Compound	Space group	Functional	Predicted direct gap Eg^dir [eV]
monoclinic KRuF₄	P2₁/c	ML-HSE06	2.53